## Bi1 Cu3 Sb2 Se6 (space group No. 1)
ML-r2SCAN+rVV10 results
isotope-pure κ_ph at T = 300 K, averaged over directions (BTE, r2SCAN): 0.9 W/(m K)

## In0.5Al0.5As0.9375Sb0.0625/ZnSe, strained to InP (001)
ML-HSE06 with spin–orbit coupling results
remark: this method failed a lab check
conduction-band offset (ZnSe minus In0.5Al0.5As0.9375Sb0.0625): 0.0 eV